Machine-learning estimates, not calculations

| Compound | Method | Remark | Work of separation [J/m²] |
|---|---|---|---|
| praseodymium aluminate (11-20) with a LaPt2 (110) overlayer | ML-r2SCAN+rVV10 | this method failed a lab check: work of separation | 2.1 |
| zinc hexafluorostannate (11-20) with a titanium dioxide (100) (P42/mnm) overlayer | ML-r2SCAN+rVV10 | - | 1.1 |